Machine-learning estimates for real and hypothetical materials (not simulated directly)

When K3Ca2Tc2Cl27 (P21) is calculated with ML-r²SCAN+rVV10, the mh* is 12 m_0.
We ran ML-r²SCAN on As in Ni at 850 K and found that its ΔG_seg (bulk → GB) is -0.6 eV.
When a (001)-oriented C₇H₇BrO surface (P2₁) (from the bulk band edges) is calculated with ML-HSE, the E_vac − E_VBM is 6.1 eV.
When I_{Te} in Bi₂Te₃ (R3̄m) is calculated with ML-HSE (remark: further charges may be stable), the E(+1/0) - E_VBM is 0.8 eV.
When a (202̄1)-oriented UCsTe₂ surface (P6₃/mmc) (from the bulk band edges) is calculated with ML-r²SCAN+rVV10, the E_vac − E_VBM is 3.2 eV.
When the In₀.₄₃₇₅Ga₀.₅₆₂₅As/In₀.₅Al₀.₅As interface on GaAs(001) is calculated with ML-HSE06 + SOC (remark: this method failed a lab check), the barrier height for holes going from In₀.₄₃₇₅Ga₀.₅₆₂₅As to In₀.₅Al₀.₅As is 0.3 eV.
When Au₂Ni₃ (I4/mmm) is calculated with ML-r²SCAN, the predicted bandgap is 0.0 eV.
We ran ML-HSE06 + SOC on In0.9375Al0.0625As0.1875P0.8125/GaAs0.5Sb0.5 on InP(001) (remark: this method failed a lab check) and found that its barrier height for electrons going from In₀.₉₃₇₅Al₀.₀₆₂₅As₀.₁₈₇₅P₀.₈₁₂₅ to GaAs₀.₅Sb₀.₅ is 0.2 eV.